- PrMg(110)/ZrSe3(001) interface: ML-r²SCAN+rVV10 with HSE06 band edges (remark: this method failed a lab check; 4f levels left out) electron barrier -0.02 eV
- Dy(10-10)/ZnAl2Te4(100) interface: ML-r²SCAN+rVV10 with HSE06 band edges (remark: this method failed a lab check; 4f levels left out) electron barrier 1.01 eV
- Ba2Nb5O9(001)/trigonal Si3N4(10-10) interface: ML-r²SCAN+rVV10 with HSE06 band edges (remark: this method failed a lab check) electron barrier 3.56 eV
- Os(10-10)/KPrO2(10-14) interface: ML-r²SCAN+rVV10 with HSE06 band edges (remark: this method failed a lab check; 4f levels left out) electron barrier 1.99 eV
- PrMg2(110)/K2S3(100) interface: ML-r²SCAN+rVV10 with HSE06 band edges (remark: this method failed a lab check; 4f levels left out) electron barrier 0.92 eV
- Pt2B(0001)/Sr2NI(10-14) interface: ML-r²SCAN+rVV10 with HSE06 band edges (remark: this method failed a lab check) electron barrier 1.55 eV
- MgAu(110)/K2Te(110) interface: ML-r²SCAN+rVV10 with HSE06 band edges (remark: this method failed a lab check) electron barrier 0.75 eV
- PtSn(10-10)/MgSe(100) interface: ML-r²SCAN+rVV10 with HSE06 band edges (remark: this method failed a lab check) electron barrier 1.00 eV
- LuS(100)/Sn2S3(001) interface: ML-r²SCAN+rVV10 with HSE06 band edges (remark: this method failed a lab check) electron barrier 0.39 eV
- Fm-3m Pt(111) on I4/mmm BaO2(001): ML-r²SCAN+rVV10 with HSE06 band edges (remark: this method failed a lab check) electron barrier 2.69 eV
- P6/mmm TaB2(0001) on C2/m Sc2Si2O7(110): ML-r²SCAN+rVV10 with HSE06 band edges (remark: this method failed a lab check) electron barrier 1.39 eV
- Pm-3m NdCd(100) on I41/a BaWO4(101): ML-r²SCAN+rVV10 with HSE06 band edges (remark: this method failed a lab check; 4f levels left out) electron barrier 0.49 eV
- TiW(110) [bcc (110)]/HfSiO4(110) interface: ML-r²SCAN+rVV10 with HSE06 band edges (remark: this method failed a lab check) electron barrier 2.10 eV
- Ta3Al2C(100)/VFeSb(110) interface: ML-r²SCAN+rVV10 with HSE06 band edges (remark: this method failed a lab check) electron barrier 0.65 eV
- LaPd3(100)/NdAlO3(10-14) interface: ML-r²SCAN+rVV10 with HSE06 band edges (remark: this method failed a lab check; 4f levels left out) electron barrier 1.87 eV
- TaN(10-10) (P-62m)/AgSbF6(110) interface: ML-r²SCAN+rVV10 with HSE06 band edges (remark: this method failed a lab check) electron barrier 0.18 eV
- B13C2(01-12)/cubic C(111) interface: ML-r²SCAN+rVV10 with HSE06 band edges (remark: this method failed a lab check) electron barrier 4.40 eV
- NbAs(101)/GaAs(111)B interface: ML-r²SCAN+rVV10 with HSE06 band edges (remark: this method failed a lab check) electron barrier 0.84 eV
- ScPd3(111)/AlSb(110) interface: ML-r²SCAN+rVV10 with HSE06 band edges (remark: this method failed a lab check) electron barrier 0.95 eV
- YCu5(10-10)/Si(100) interface: ML-r²SCAN+rVV10 with HSE06 band edges (remark: this method failed a lab check) electron barrier 0.50 eV
- PdTe(0001)/YOF(0001) interface: ML-r²SCAN+rVV10 with HSE06 band edges (remark: this method failed a lab check) electron barrier 3.98 eV
- TiN(100)/ZnIn2Se4(001) interface: ML-r²SCAN+rVV10 with HSE06 band edges (remark: this method failed a lab check) electron barrier 0.16 eV
- PtCoO2(01-12)/Gd2O3(110) interface: ML-r²SCAN+rVV10 with HSE06 band edges (remark: this method failed a lab check; 4f levels left out) electron barrier 2.98 eV
- Ta2N(10-10)/GdScO3(100) interface: ML-r²SCAN+rVV10 with HSE06 band edges (remark: this method failed a lab check; 4f levels left out) electron barrier 2.08 eV
- W2C(101)/IrP3(110) interface, lattice match 2: ML-r²SCAN+rVV10 with HSE06 band edges (remark: this method failed a lab check) electron barrier 0.97 eV
- P-3m1 Sc2C(01-11) on Pmmn CrSBr(001): ML-r²SCAN+rVV10 with HSE06 band edges (remark: this method failed a lab check) electron barrier 0.33 eV
- Pt2Si(112)/GaS(0001) interface: ML-r²SCAN+rVV10 with HSE06 band edges (remark: this method failed a lab check) electron barrier 0.79 eV
- Nb3B2(110)/YNiBi(110) interface: ML-r²SCAN+rVV10 with HSE06 band edges (remark: this method failed a lab check) electron barrier 0.16 eV
- WN(10-12)/Ag2ZnSnS4(001) interface: ML-r²SCAN+rVV10 with HSE06 band edges (remark: this method failed a lab check) electron barrier 0.37 eV
- CrSb(0001)/MgO(100) interface: ML-r²SCAN+rVV10 with HSE06 band edges (remark: this method failed a lab check) electron barrier 2.35 eV
- Pbcn Mo2C(010) on P212121 Ag2GeO3(001): ML-r²SCAN+rVV10 with HSE06 band edges (remark: this method failed a lab check) electron barrier 0.01 eV
- Ta3Al2C(100)/LaCuO2(01-12) interface: ML-r²SCAN+rVV10 with HSE06 band edges (remark: this method failed a lab check) electron barrier 1.21 eV